# Predictions of a model fitted to DFT for real and hypothetical materials

* CaNiCl4 (P2/m, no. 10): ML-r2SCAN+rVV10 electron band mass 8.5 m_e
* Sr3CaS4 (P4/mmm, no. 123): ML-DFT (r2SCAN) electron band mass 0.43 m_e
* RbNa4LiAg2Se4 (Cmme, no. 67): ML-DFT (r2SCAN) electron band mass 0.31 m_e
* Li5Mg2AlP4 (I-42m, no. 121): ML-DFT (r2SCAN) electron band mass 0.42 m_e